Surrogate-model predictions

monoclinic ZrO2, Sc on Zr's site next to Zn on Zr's site; surrogate HSE06; pair binding energy (Sc_Zr(0) + Zn_Zr(0) → Sc_Zr–Zn_Zr(0)): 0.92 eV
wurtzite AlN, interstitial Li immediately neighbouring the H_i defect; surrogate HSE06; pair binding energy (H_i(+1) + Li_i(+1) → H_i–Li_i(+2)): -0.31 eV
β-Si3N4, Lu on Si's site next to Mg on Si's site; surrogate HSE06; pair binding energy (Lu_Si(-1) + Mg_Si(-2) → Lu_Si–Mg_Si(-3)): -1.23 eV
Cu2O [Pn-3m], Br migration by the interstitial mechanism, cuprite, charge -1; ML-r2SCAN; energy barrier for diffusion (excluding formation): 0.27 eV
β-Ga2O3, N replacing an O atom next to an extra, interstitial Na atom; estimated HSE06; binding energy (positive if they attract) (Fermi level at the conduction band's bottom): 0.54 eV
theta-Al2O3 [C2/m], Al_i-Cr_i complex; surrogate HSE06; binding energy for E_F pinned at the valence band's top: -3 eV
SnO2, interstitial Br atom, q = +1, rutile; ML-HSE06; migration barrier: 0.56 eV
rutile (TiO2), single Si atom replacing O with an extra H atom between lattice sites as its nearest neighbour; ML-HSE06; binding energy (positive if they attract) (Si_O(-1) + H_i(+1) → Si_O–H_i(0)): 0.35 eV
zinc-blende AlAs, nearest-neighbor pair of interstitial nickel and silicon on the aluminum site; ML-predicted HSE06; binding energy associated with Si_Al(+1) + Ni_i(0) + 2 e⁻ → Si_Al–Ni_i(-1): 0.16 eV
bixbyite In2O3, F_i interstitial next to a Ni interstitial; ML-predicted HSE06; charge-conserving binding energy for F_i(0) + Ni_i(+2) → F_i–Ni_i(+2): 0.2 eV
tetragonal SrTiO3, single Ga atom replacing Sr and S on the O sublattice side by side; ML-HSE06 (remark: shallow levels aren't counted); position of the +3/+1 level above the VBM: 1.55 eV
4H-SiC, nearest-neighbor pair of a vacant Si site and Te substituting for C; surrogate HSE06 (remark: shallow levels aren't counted); energy of the -1/-2 transition above the valence band top: 2.64 eV
alpha-quartz SiO2 [P3221], 1NN complex of one Li atom in an interstitial position with Al on the Si sublattice; ML-HSE06 (remark: shallow levels aren't counted); ε(0/-2) above the valence band maximum: 7.54 eV
quartz-type GeO2, one Na atom in place of a host Ge atom immediately neighbouring a single Ni interstitial; ML-HSE06; neutral binding energy: 4.85 eV
Hf0.5Zr0.5O2 in hafnia's polar orthorhombic form, with Hf and Zr in alternate (001) planes, Ga_Hf substitutional defect and the Zn_Hf substitutional defect on neighbouring sites; surrogate HSE06; binding energy (positive if they attract) (Fermi level at the conduction band's bottom): -0.63 eV
cubic Sc2O3 [Ia-3], 1NN complex of Sr at a site normally held by Sc with F on the O sublattice; surrogate HSE06; pair binding energy at total charge +2: 0.22 eV